Estimates for ideal, clean interfaces

crystal, method, remark, separation work [J m⁻²]
Pm-3m ZrIr3(111) grown on I41/amd Sn(100), ML-predicted r2SCAN+rVV10, -, 3.1
I4mm BaSrTi2O6(110) [perovskite (100)] grown on C2/c Ba2ZnO3(001), ML-predicted r2SCAN+rVV10, -, 1.88
Pm-3m Ti3AlN(100) grown on Fm-3m LaSe(100), ML-predicted r2SCAN+rVV10, -, 1.99
Cmcm YGe(010) on F-43m ZnS(110), ML-predicted r2SCAN+rVV10, this method failed a lab check: work of separation, 1.15
P-31m Ta2N(10-10) grown on Pmc21 AlInN2(010) [wurtzite (10-10)], ML-predicted r2SCAN+rVV10, this method failed a lab check: work of separation, 3.25
I4/mmm In(001) grown on I-42d AgAlTe2(101), ML-predicted r2SCAN+rVV10, this method failed a lab check: work of separation, 0.65
Pm-3m FeNi3(100) grown on Pa-3 MgTe2(100), ML-predicted r2SCAN+rVV10, this method failed a lab check: work of separation, 1.84
I4/mmm La2BiO2(103) grown on I4/mmm MoSi2(001), ML-predicted r2SCAN+rVV10, -, 1.47
Fm-3m GdSb(100) grown on I-42d SiO2(001), ML-predicted r2SCAN+rVV10, this method failed a lab check: work of separation, 1.72
Fd-3m YNi2(111) on I4/mmm Pa(110), ML-predicted r2SCAN+rVV10, -, 3.6
Fm-3m Pt(100) grown on P63/mmc LiNbO2(0001), ML-predicted r2SCAN+rVV10, this method failed a lab check: work of separation, 1.51
P21/m TaS3(10-2) grown on Immm Li2PdO2(011), ML-predicted r2SCAN+rVV10, this method failed a lab check: work of separation, 0.29